Rough figures, taken from calculations and perturbed at random.

With approximate HSE06, the binding energy of the complex (energy released on pairing) for Fermi energy at mid-gap for Mo on In's site next to interstitial F in bixbyite In2O3 (Ia-3) (remark: Mo_In–F_i(+2) is lower with its parts further apart; F_i can rearrange into a lower defect) is 0.9 eV.
In the approximate HSE06 description of C on O's site next to La on Zr's site in monoclinic ZrO2 (P21/c) (remark: the host may rearrange around C_O–La_Zr(+5); C_O–La_Zr(+5) may not be converged; C_O(+6) may not be converged; the host may rearrange around La_Zr(+2)), the binding energy of the complex (energy released on pairing) for Fermi level at the host's own trapped hole's level is about 0.81 eV.
Method: approximate HSE06; property: binding energy of the complex (energy released on pairing) for Fermi energy at mid-gap; structure: Be on Si's site next to P on C's site in 4H-SiC (P63mc); value: about 1.98 eV.
What does approximate r²SCAN give for the binding energy of the complex (energy released on pairing) for Ga_As (q = 0) + Sn_Ga (q = +1) → (Ga_As-Sn_Ga) (q = +1) of a Ga–Sn defect pair (Ga_As–Sn_Ga) in gallium arsenide (GaAs) (remark: Ga_As–Sn_Ga(+1) can rearrange into a lower defect)? 0.22 eV.
The approximate PBE0 functional places the binding energy of the complex (energy released on pairing) for Ba_Hf (q = -2) + Nb_Hf (q = 0) → (Ba_Hf-Nb_Hf) (q = -2) for a Ba–Nb defect pair (Ba_Hf–Nb_Hf) in monoclinic hafnium oxide (No. 14) at about 0.12 eV.
The approximate HSE06 number for the binding energy of the complex (energy released on pairing) for Va_Al (q = -3) + Va_O (q = +2) → (Va_Al-Va_O) (q = -1) of a vacancy of Al next to a vacancy of O in alpha-Al2O3 (R-3c) (remark: v_Al can rearrange into a lower defect) is about 3.48 eV.
Next is Ga on Ge's site next to In on Ge's site in diamond-cubic Ge (Fd-3m), where approximate HSE06 puts the binding energy of the complex (energy released on pairing) for Ga_Ge (q = -1) + In_Ge (q = -1) → (Ga_Ge-In_Ge) (q = -2) at about -0.51 eV.
[approximate HSE06] The binding energy of the complex (energy released on pairing) for Fermi energy at mid-gap for Li on Zn's site next to a vacancy of Ga in InGaZnO4 (P2/m, an ordered alloy) (remark: Li_Zn–v_Ga(0) can rearrange into a lower defect; Li_Zn–v_Ga can rearrange into a lower defect; the host may rearrange around v_Ga(0); v_Ga can rearrange into a lower defect) is about 1.05 eV.
Density functional theory with approximate r²SCAN puts the binding energy of the complex (energy released on pairing) for In_Hf (q = -1) + Li_i (q = -1) → (In_Hf-Li_i) (q = -2) for In on Hf's site next to interstitial Li in monoclinic HfO2 (P21/c) (remark: some electrons of In_Hf–Li_i(-2) may be the host's own; some electrons of Li_i(-1) may be the host's own) at 0.11 eV.
The predicted binding energy of the complex (energy released on pairing) for Ga_Al (q = 0) + Va_O (q = -1) → (Ga_Al-Va_O) (q = -1) for a Ga–vacancy defect pair (Ga_Al–Va_O) in theta-alumina, using approximate r²SCAN, is about 1.90 eV.
We consider a Si–Sn defect pair (Si_Ga–Sn_Ga) in beta-gallium oxide, for which the approximate HSE06 binding energy of the complex (energy released on pairing) for Fermi energy at the conduction band edge is -0.45 eV.
This section concerns a Mg–vacancy defect pair (Mg_Al–Va_Al) in corundum (alumina) (remark: Mg_Al–v_Al can rearrange into a lower defect; v_Al can rearrange into a lower defect), whose binding energy of the complex (energy released on pairing) for Mg_Al (q = -1) + Va_Al (q = -2) → (Mg_Al-Va_Al) (q = -3) in approximate PBE0 is about -0.53 eV.
For In on Ga's site next to interstitial Li in zinc-blende GaAs (F-43m), the binding energy of the complex (energy released on pairing) for Fermi energy at the conduction band edge expected from approximate HSE06 is 0.05 eV.
We report the approximate r²SCAN binding energy of the complex (energy released on pairing) for Hf_Al (q = 0) + Hf_Al (q = +1) → (Hf_Al-Hf_Al) (q = +1) for a Hf–Hf defect pair (Hf_Al–Hf_Al) in theta-alumina as about -0.01 eV.
The predicted binding energy of the complex (energy released on pairing) for N_O (q = 0) + N_O (q = 0) → (N_O-N_O) (q = 0) for a N–N defect pair (N_O–N_O) in θ-alumina, using approximate r²SCAN, is 1.6 eV.
